RuSi3Sn3Ti6 [P21/m, no. 11] / ML-r²SCAN / formation energy per atom: -0.56 eV/atom
ML GeS supported on ZrSiSe / ML-r2SCAN+rVV10 with HSE06 band edges (remark: this method failed a lab check) / electron injection barrier: 1.69 eV
ordered InAs0.75P0.25 [P-43m, no. 215], As interstitial (As_i) / ML-r2SCAN+rVV10 with HSE06 band edges (remark: further charges may be stable) / (+1/0) defect level above the top of the valence band: 0.63 eV
Ag3NaO4 [P2/m, no. 10], (101) surface / ML-r²SCAN / electron work function: 5.26 eV
V6Cr5Rh [Immm] / ML-r2SCAN, from the Fermi surface / average unscreened plasma frequency: 4.66 eV
a-SiO2/platinum oxide/a-HfO2 heterostructure with an interlayer cation sheet density of 10.9×10¹⁴ cm⁻² / ML-r²SCAN (remark: a learned potential made the glass; this method failed a lab check; the HfO2 is largely crystalline) / threshold-voltage change (ΔVTH): -0.382 V
CaP2Zn [P21/m, no. 11], P interstitial (P_i) / ML-HSE (remark: further charges may be stable) / (+1/0) defect level above the top of the valence band: 0.27 eV
Rh2YZn [Fm-3m, no. 225] / ML-r²SCAN / plasma frequency ωp: 4.97 eV
P213 RuSi(110) on P-4m2 AlInP2(100) [zincblende (110)] / ML-r2SCAN+rVV10 (remark: this method failed a lab check) / ideal work of separation: 2.05 J m⁻²
LaFe18B5N24 [P1] / ML-r²SCAN / formation energy per atom: -0.31 eV/atom
ML GeS supported on Co (10-10) / ML-r2SCAN+rVV10 with HSE06 band edges (remark: this method failed a lab check) / electron injection barrier: 0.84 eV
β-(AlxGa1−x)2O3 (x = 0.375)/β-(AlxGa1−x)2O3 (x = 0.75) interface on a (−201) β-Al1.25In0.5Ga0.25O3 substrate / an ML model of a dielectric-dependent hybrid+SOC (remark: this method failed a lab check) / VBM of β-Al0.75Ga1.25O3 relative to β-Al1.5Ga0.5O3: 0.26 eV
In3O4Sc [P4mm, no. 99] / ML-r²SCAN / estimated energy gap: 0.55 eV
amorphous Si56Al30La14 oxynitride with 22% N / ML-HSE (remark: a learned potential made the glass) / estimated energy gap including band tails: 4.54 eV
BiKO6Te [P312, no. 149], O interstitial (O_i) / ML-DD-RSH-CAM (remark: further charges may be stable) / (+1/0) defect level above the top of the valence band: 3.25 eV
TaMoN (001) [P4/nmm]/ZrO2 (100) [P42/nmc] junction / ML-r2SCAN+rVV10 (remark: this method failed a lab check) / ideal work of separation: 1.69 J m⁻²
beta-wolfram, dilute limit of Re doping / ML-r²SCAN / solution enthalpy referenced to the pure solute element: 0.13 eV
CGeTi2 [P63/mmc, no. 194], (10-12) surface / ML-r²SCAN / electron work function: 3.38 eV
Na3MgTi12O24 [Ia-3] / ML-r²SCAN / modulus of elasticity in shear: 88 GPa
MgSe/GaAs1−xSbx (x = 0.625) interface on a (001) InP substrate / ML-HSE06+SOC (remark: this method failed a lab check) / VBM of MgSe relative to GaAs0.375Sb0.625: -2.29 eV
BaTiO3 (100) [P4mm]/Ta3N5 (001) [Cmcm] junction / ML-r2SCAN+rVV10 (remark: this method failed a lab check) / ideal work of separation: 2.24 J m⁻²
RhPb/Si (110) contact / ML-r2SCAN with HSE06 band edges (remark: this method failed a lab check) / electron injection barrier: 0.60 eV
monolayer PtSe2 on Al(110) / ML-r2SCAN+rVV10 with HSE06 band edges (remark: this method failed a lab check) / electron injection barrier: 0.86 eV
amorphous B62Si38 at 2.101 g/cm³ / ML-r2SCAN+rVV10 (remark: a learned potential made the glass) / formation energy relative to the pure elements: 0.35 eV/atom
Sr(111) on KMgF3(110) (cubic perovskite structure) / ML-r2SCAN+rVV10 with HSE06 band edges / electron injection barrier: 1.78 eV
At2Co3 [P-421m, no. 113] / ML-r²SCAN / modulus of elasticity in shear: 12.2 GPa
amorphous SiO2/HfO2 with an oxide layer of 75% Sr and 25% Pm / ML-r²SCAN (remark: a learned potential made the glass; this method failed a lab check; the HfO2 is largely crystalline) / threshold-voltage change (ΔVTH): -1.038 V
AuCa4Cu5Mg2S6 [Pm, no. 6] / ML-r²SCAN / formation energy per atom: -1.23 eV/atom
Al2Ga7Mg2 [C2/m, no. 12] / ML-r²SCAN / estimated energy gap: 0.00 eV
NaAg3 [Pm-3m], (111) surface / ML-r²SCAN / surface energy γ: 0.63 J m⁻²
AgCCr2 [P21/c, no. 14] / ML-r²SCAN / estimated energy gap: 0.00 eV
B2FeMnO6 [P-1, no. 2] / ML-r2SCAN+U and HSE06 / static k value: 11.8